Values estimated by a neural network for real and hypothetical materials.

| compound | space group | theory | electronic permittivity by r2SCAN |
|---|---|---|---|
| Bi2Zr4O11 | C2/c | ML-DFT (r2SCAN) | 5.2 |
| TlCu3S2 | C2/m | ML-DFT (r2SCAN) | 11 |